Estimates, from a fitted model

For each compound: ML-estimated volume per atom [Å³]; ML-estimated highest Raman-active frequency [wavenumbers]; ML-estimated enthalpy of formation from the elements [eV per atom]; ML-estimated Debye temperature Θ_D [K]; ML-estimated thermal conductivity κ [W/(cm K)]
FeH10B4Y2Cl2 (space group C2/c) | 10.72 2516 -0.68 400 0.0209
BaNb2Bi2O9 | 13.96 848 -2.44 350 0.0130
VSi6S2 | 15.46 479 -0.39 610 0.067
AgSnIrS4 | 20.0 377 -0.48 240 0.0181
Sr5HgAl2O8F2 | 14.05 770 -3.15 390 0.0156
K3Zr3CrCl3O4 | 18.36 569 -2.45 330 0.0239
C18H10F6BeS4 | 12.13 3177 -0.35 230 0.0279
AgPO2F2 | 13.88 1143 -2.11 230 0.0092
Li2CuCl4 | 19.48 407 -1.55 250 0.0148
RbSr3O3N7 | 15.86 1926 -1.16 300 0.0129
KLuO2 | 15.29 495 -3.08 390 0.058
GaAuSb | 21.9 197 -0.18 210 0.063
BrH2HoO8Se2 | 14.31 1838 -1.43 260 0.0140
B3C6CrN6 | 14.23 2496 -0.12 450 0.084
Li1.97K0.03P2PdO7 | 12.39 1162 -2.30 370 0.0454
Se5Ni4Ge14 | 18.40 251 -0.22 280 0.160
GeS0.49Se0.51 | 21.6 295 -0.33 240 0.0154
Na2Cd4H6PtN4O3 | 12.12 2086 -0.57 290 0.0267
Ho5Nb2O12 | 13.06 854 -3.63 430 0.0111
K3Mg2SbO6 | 13.40 630 -2.27 480 0.0261
HoSi4Mo | 16.06 432 -0.52 500 0.148
Sr3Ga4Mo3Pb6O24 | 15.59 912 -2.05 270 0.0108
PrAsH5CO7 | 10.96 2781 -1.65 340 0.0118
CaH12C6O9N6 (space group P-1) | 9.75 3217 -0.76 340 0.0203